# ML estimates (not first-principles results)

NbNi₃ deposited on Si(111), with segregated Pd by ML-r2SCAN with HSE06 band edges (remark: this method failed a lab check) -> electron barrier height 0.59 eV
Bi (elemental bismuth) in R-3m, dilute Al impurity by ML-r2SCAN+rVV10 -> impurity solution energy relative to its pure element 0.83 eV
orthorhombic FeSe₂(010)/orthorhombic GeAsSe(001) stack by ML-r2SCAN+rVV10 (remark: this method failed a lab check) -> work of separation 0.33 J/m^2
melt-quenched amorphous Si0.57K0.27Sc0.16O1.51 by ML-r2SCAN with HSE06's shift (remark: a learned potential made the glass; this method failed a lab check) -> estimated Tauc gap 6.19 eV
NbTaO₅/Si stack by ML-r2SCAN with hybrid band edges (remark: a learned potential made the glass; this method failed a lab check) -> CBO (NbTaO₅ relative to Si) 0.30 eV
single-layer SnSe₂ contacted by Zn(0001) by ML-r2SCAN+rVV10 with HSE06 band edges (remark: this method failed a lab check) -> electron barrier height 0.05 eV
amorphous Nb45Ti34La21 oxide by ML-r2SCAN+rVV10 (remark: a learned potential made the glass) -> formation energy relative to the pure elements -3.22 eV atom⁻¹
Na4P2Se6 in P-1, (100) surface, from the bulk band edges by ML-r2SCAN+rVV10 -> ionisation energy 5.33 eV